Estimated by a model fitted to DFT

{"formula": "yttrium disilicide (103) [I41/amd] on PrHg(110) [Pm-3m]", "xc": "ML-predicted r2SCAN+rVV10", "work of separation [J/m²]": 1.72}
{"formula": "Cmcm HfSi2(010) on Fd-3m YIr2(100)", "xc": "ML-predicted r2SCAN+rVV10", "work of separation [J/m²]": 4.83}
{"formula": "FeAl6(001) [Cmcm] on niobium phosphide (001) [I41md]", "xc": "ML-predicted r2SCAN+rVV10", "work of separation [J/m²]": 3.77}
{"formula": "dimolybdenum boride (001) [I4/mcm] on VNi3(001) [I4/mmm]", "xc": "ML-predicted r2SCAN+rVV10", "work of separation [J/m²]": 6.39}
{"formula": "P-62m TaN(10-11) on I4/mcm Hf2Ge(211)", "xc": "ML-predicted r2SCAN+rVV10", "work of separation [J/m²]": 3.83}
{"formula": "tin(110) [I41/amd] on dysprosium dihydride (111) [Fm-3m]", "xc": "ML-predicted r2SCAN+rVV10", "work of separation [J/m²]": 1.3}
{"formula": "CaGeN2(110) [I-42d] on molybdenum trioxide (100) [Pnma]", "xc": "ML-predicted r2SCAN+rVV10", "work of separation [J/m²]": 0.76}
{"formula": "ruthenium diarsenide (101) [Pnnm] on CsHgF3(100) [Pm-3m]", "xc": "ML-predicted r2SCAN+rVV10", "work of separation [J/m²]": 1.53}
{"formula": "Ta2GaC(0001) [P63/mmc] on barium metasilicate (001) [P212121]", "xc": "ML-predicted r2SCAN+rVV10", "remark": "this method failed a lab check: work of separation", "work of separation [J/m²]": 1.04}
{"formula": "CaMg2Bi2(0001) [P-3m1] on indium phosphide (110) [F-43m]", "xc": "ML-predicted r2SCAN+rVV10", "work of separation [J/m²]": 0.86}
{"formula": "Pd3Sn(111) [Pm-3m] on holmium arsenide (100) [Fm-3m]", "xc": "ML-predicted r2SCAN+rVV10", "work of separation [J/m²]": 1.74}
{"formula": "thorium mononitride (111) [Fm-3m] on titanium diantimonide (110) [I4/mcm]", "xc": "ML-predicted r2SCAN+rVV10", "work of separation [J/m²]": 2.41}